Learned estimates of DFT results (not simulated directly).

## Rb2PtCl6 (Fm-3m), (331) surface, from the bulk band edges
ML-r2SCAN+rVV10 results
ionization energy: 7.27 eV

## In1 Mo1 Ni1 O10 P1 Sr2(001) (No. 2), from the bulk band edges
ML-r2SCAN+U results
ionization energy: 6.28 eV

## thallium metavanadate(100) (No. 28), from the bulk band edges
ML-DFT-HSE06 results
ionization energy: 7.21 eV

## BiZrSbO6 (P-31c), (11-24) surface, from the bulk band edges
ML-DFT-HSE06 results
ionization energy: 6.82 eV